Approximate values from a learned model for materials that may not exist

[ML-r2SCAN+rVV10] cubic Ta(110) covered by cubic RbCl(110) (remark: this method failed a lab check): interface separation energy = 0.76 J/m^2
[an ML model of a dielectric-dependent hybrid+SOC] BaTiO₃–SrZr₀.₇₅Ti₀.₂₅O₃ heterointerface, coherently strained to (001)-oriented Ba₀.₅Sr₀.₅ZrO₃ (remark: this method failed a lab check): ΔE_c (SrZr₀.₇₅Ti₀.₂₅O₃ relative to BaTiO₃) = 1.00 eV
[an ML model of a calculation of effective masses (r2SCAN on HSE06+D3's structure, without spin-orbit coupling)] W₂Sn₃Se₆S₅ (space group Cc, No. 9): average hole effective mass = 2.05 m_e
[ML-HSE06+D3] ZrI₂Cl₂ (space group P2/m, No. 10): heat of formation = -1.56 eV atom⁻¹
[ML-r2SCAN+rVV10] Sn₄AgSe₆ (space group Cm, No. 8): unscreened plasma frequency = 2.16 eV
[ML-r2SCAN+rVV10] SbSiSe₃(0001) surface (space group R3̄, No. 148): γ_surf = 0.13 J/m^2
[ML-r2SCAN] Co₂SrGe₂(100) surface (space group P4/nmm, No. 129): work function Φ = 3.69 eV
[ML-HSE06] amorphous S54Sc22Al19Y5 oxide (remark: a learned potential made the glass): predicted E_g (with band tails) = 5.60 eV
[ML-r2SCAN] Mg8Au3Se2 (space group Cmmm): heat of formation = -0.67 eV atom⁻¹
[ML-r2SCAN] Cs₂TeCl₂F₄ (space group P1̄, No. 2): predicted bandgap = 4.20 eV
[ML-r2SCAN] Ni2In2Al (space group P-3m1): heat of formation = -0.34 eV atom⁻¹
[ML-r2SCAN] CeSnNiIn (space group F-43m), neutral Sn vacancy, Sn-rich: E_f = 1.40 eV
[ML-r2SCAN] Bi₂Sc₄PSe (space group P6₃/mmc, No. 194): predicted bandgap = 0.00 eV
[ML-r2SCAN] ruthenium metal (space group P6₃/mmc, No. 194), isolated S solute atom: impurity solution energy relative to its pure element = 1.65 eV
[ML-r2SCAN+rVV10 with HSE06 band edges] silicon diarsenide (space group Pbam, No. 55), substitutional carbon on the arsenic site (C_{As}) (remark: further charges may be stable): acceptor ionization energy (0/1-) = 0.36 eV
[ML-r2SCAN+rVV10] tetragonal TeO₂(100) covered by rhombohedral LaAlO₃(112̄0) (remark: this method failed a lab check): interface separation energy = 0.84 J/m^2
[ML-r2SCAN+rVV10 with HSE06 band edges] orthorhombic BaI₂(100) on hexagonal MgS(101̄0), lattice match 2: ΔE_v (BaI₂ relative to MgS) = 0.22 eV
[ML-r2SCAN with HSE06 band edges] germanium(IV) selenide (space group I4̄2d, No. 122), substitutional chlorine on the selenium site (Cl_{Se}), in the growth that favours it most (remark: further charges may be stable): defect formation energy at mid-gap = 1.04 eV
[ML-r2SCAN] Ca6HgO8 (space group Fm-3m): heat of formation = -2.62 eV atom⁻¹
[ML-r2SCAN+U+rVV10] CoTlCsBr₄ (space group P2₁/m, No. 11): bulk modulus B_0 = 15.2 GPa
[ML-r2SCAN] W (space group Im-3m), dilute Y solute: impurity solution energy relative to its pure element = 2.49 eV
[ML-r2SCAN] Zn₃V(100) surface (space group Pm3̄m, No. 221): γ_surf = 1.88 J/m^2
[ML-r2SCAN] Ti₀.₄₇Zr₀.₄Si₀.₁₃Ox glass (remark: a learned potential made the glass): static k value = 21.6
[ML-HSE06+SOC] Al₀.₁₈₇₅Ga₀.₈₁₂₅As₀.₈₁₂₅P₀.₁₈₇₅–Si₀.₆₂₅Ge₀.₃₇₅ heterointerface, coherently strained to (001)-oriented InP (remark: this method failed a lab check): ΔE_v (Al₀.₁₈₇₅Ga₀.₈₁₂₅As₀.₈₁₂₅P₀.₁₈₇₅ relative to Si₀.₆₂₅Ge₀.₃₇₅) = -0.23 eV